Formula	Symmetry	Theory	Effective mass of a hole (m*_h) [m_0]
SrSbIrPd2S4	Pbca, no. 61	ML-r²SCAN	0.99